Calculated results with some random noise added

approximate HSE06 predicts that the first-neighbour pair formed by the Ta-on-Hf substitution and the S-on-O substitution in monoclinic HfO2 (remark: a level of S_O–Ta_Hf may be missing) has a binding energy for all-neutral constituents of 0.55 eV.
approximate HSE06 gives a nearest-neighbor pair of a Ga atom occupying an Al site and Ca substituting for Al in α-Al2O3 an energy gain upon Ca_Al(+2) + Ga_Al(0) → Ca_Al–Ga_Al(+2) of 0.09 eV.
approximate r2SCAN predicts that substitutional N on the Si sublattice diffusing with a Si vacancy in charge state +1 in SiC (3C, unpaired electrons: 2) (remark: In r2SCAN a form with the empty site further from the guest, or the host further rearranged, lies up to 0.4 eV below the lowest compact form; In r2SCAN the search met a form with two or more host atoms on other elements' sites, 6.0 eV under the path's top; The r2SCAN search in 128 sites also met a path whose top is at only about 4.5 eV) has an energy barrier for diffusion (excluding formation) (in all three dimensions) of 5.91 eV.
approximate HSE06 gives the 1NN complex of C occupying one B site with one S atom in place of a host N atom in BN (space group F-43m) (remark: C_B–S_N can rearrange into a lower defect) a ε(+2/+1) above the valence band maximum of 3.92 eV.
approximate r2SCAN gives the Co interstitial [+1] in C (space group Fd-3m) (diamond-cubic, unpaired electrons: 2) an energy barrier for diffusion (excluding formation) (in all three dimensions) of 0.69 eV.
approximate HSE06 gives a nearest-neighbor pair of a missing oxygen atom and substitutional gallium on the magnesium sublattice in MgO (space group Fm-3m) a pair binding energy at total charge +1 of 0.77 eV.
approximate HSE06 predicts that the first-neighbour pair formed by F at an interstitial site and a vacancy left by a missing Ga atom in hexagonal GaN (remark: v_Ga–F_i(-4) may not be converged; v_Ga–F_i can rearrange into a lower defect) has a -2/-4 thermodynamic level (from VBM) of 2.74 eV.
approximate HSE06 gives the As_Ga-In_Ga complex in ZB GaAs a charge-neutral pair binding energy of 0.18 eV.
approximate HSE06 gives substitutional Ge on the Zr site and one Ta atom in place of a host Zr atom on neighbouring sites in m-ZrO2 (remark: some electrons of Ge_Zr–Ta_Zr(-2) may be the host's own) a transition level above valence band (-1/-2) of 4.87 eV.
approximate r2SCAN gives In hopping via vacancies in Ir (space group Fm-3m) (fcc, on Ir's site, paired with a vacancy of Ir) a migration energy (in all three dimensions) of 3.02 eV.
approximate HSE06 gives the nearest-neighbour configuration of a vacancy left by a missing O atom and one Fe atom in place of a host Ti atom in tetragonal SrTiO3 (remark: sensitive to the host's soft mode; the perfect host can distort, which the reference lacks) an energy of the +1/0 transition below the conduction band bottom of 0.78 eV.
approximate HSE06 gives O substituting for S adjacent to the H interstitial in 2H-WS2 a binding energy (positive if they attract) (O_S(0) + H_i(0) → O_S–H_i(0)) of 0.91 eV.
approximate HSE06 gives N on Si's site next to interstitial O in c-Si a binding energy for all-neutral constituents of 1.3 eV.
approximate HSE06 gives the nearest-neighbour pair of Zr occupying one Si site and the Zr_Si substitutional defect in quartz (SiO2) (space group P3221) a binding energy with the Fermi level at the valence band's top of 0.59 eV.
approximate HSE06 predicts that F substituting for O paired with a H interstitial in HfSiO4 (space group I41/amd) (remark: the host may rearrange around F_O–H_i(-2)) has an energy of the 0/-2 transition above the valence band top of 6.58 eV.
approximate HSE06 gives Ca substituting for Ga paired with a N atom occupying an O site in beta-Ga2O3 (space group C2/m) a transition level above valence band (-1/-2) of 3.15 eV.
approximate HSE06 predicts that carbon replacing a silicon atom in β-Si3N4 (remark: C_Si(-4) can rearrange into a lower defect; some electrons of C_Si(-4) may be the host's own; C_Si(-4) may not be converged) has a -2/-4 level below the conduction band minimum of 0.67 eV.
approximate HSE06 predicts that the nearest-neighbour configuration of the La_Hf substitutional defect and Mg substituting for Hf in HfZrO4 (space group Pc) (an ordered alloy) (remark: the host may rearrange around Mg_Hf(0)) has a binding energy associated with La_Hf(-1) + Mg_Hf(0) → La_Hf–Mg_Hf(-1) of 1.37 eV.
approximate HSE06 predicts that the Be_In-S_P complex in zinc-blende InP (space group F-43m) has a binding energy with the Fermi level at the valence band's top of 0.19 eV.
approximate r2SCAN gives N migration by the interstitial mechanism in AlAs (space group F-43m) (zinc-blende, charge 0, unpaired electrons: 1) a migration barrier (in all three dimensions) of 1.54 eV.
approximate HSE06 predicts that a Ga atom occupying a Zn site next to substitutional W on the In sublattice in crystalline InGaZnO4, with Ga and Zn ordered in rows (remark: Ga_Zn–W_In(+4) may not be converged) has a ε(+4/+3) above the valence band maximum of 1.56 eV.
approximate r2SCAN predicts that interstitial F carrying total charge -1 in CdTe (space group F-43m) (zinc-blende) has a migration barrier (in all three dimensions) of 1 eV.
approximate r2SCAN gives H migration by the interstitial mechanism in BeO (space group P63mc) (wurtzite, charge +1) a migration barrier (within the (0 0 1) plane) of 1.14 eV.
approximate HSE06 gives the Hf-on-Al substitution in the first coordination shell of the Zr_Al substitutional defect in 2H-AlN a binding energy (positive if they attract) (between neutral defects) of 1.09 eV.
approximate HSE06 gives a F atom at an interstitial site beside substitutional C on the O sublattice in bixbyite In2O3 (remark: C_O–F_i(+3) can rearrange into a lower defect; C_O–F_i(+3) may not be converged; C_O–F_i(+2) can rearrange into a lower defect) a transition level above valence band (+3/+2) of 2.32 eV.
approximate HSE06 gives the Ta_W-H_i complex in bulk 2H-WSe2 a binding energy (Fermi level at the conduction band's bottom) of 0.51 eV.
approximate HSE06 predicts that La on Ca's site next to a vacancy of F in CaF2 (space group Fm-3m) (remark: the host may rearrange around La_Ca(-1)) has a fixed-charge binding energy for La_Ca(-1) + v_F(-1) → La_Ca–v_F(-2) of 0.13 eV.
approximate HSE06 gives a vacancy of O next to interstitial H in anatase TiO2 (remark: the atom fills the vacancy) a reaction energy gain for v_O(+2) + H_i(+1) + 2 e⁻ → v_O–H_i(+1) of 0.88 eV.
approximate HSE06 predicts that one O atom in an interstitial position as a nearest neighbour of F on the O sublattice in A-type La2O3 (remark: F_O–O_i(-1) has rearranged away from the named sites; the host may rearrange around F_O–O_i(-3)) has a transition level above valence band (-1/-3) of 5.07 eV.